# ML estimates for materials that may not exist

compound, symmetry, system, method, remark, result
MgZn5O6, P31m, -, ML-r2SCAN, -, hole effective mass 2.20 m₀
SrBaSe2O2, Cm, -, "ML-r²SCAN, without spin-orbit coupling, over all directions", -, electron effective mass 0.50 m₀
"largely disordered VCo on a ZrO2 substrate, with 2 interfacial O atoms per nm²", -, -, ML-r2SCAN, a learned potential made the glass, rigid work of separation 3.68 J/m²
NbBaSbO6, P-31c, Co-for-Sb substitution, ML-DD-RSH-CAM, further charges may be stable, ε(1+/0) − Ev 1.71 eV
Ga3Au3Ta, Pmmn, (001) face, ML-r2SCAN, -, surface energy σ 0.93 J/m²
Re3Ba on amorphous HfO2, -, -, ML-r2SCAN, a learned potential made the glass, rigid work of separation 2.06 J/m²
AuZr2Sb3, P-4m2, (110) face, an ML model of the study of adsorption in HSE06 (starting from r²SCAN's structures), -, HSE06 adsorption energy of OH -1.25 eV
Mg3ZnO4, Cm, F on O's site, ML-HSE06, further charges may be stable, ε(1+/0) − Ev 4.21 eV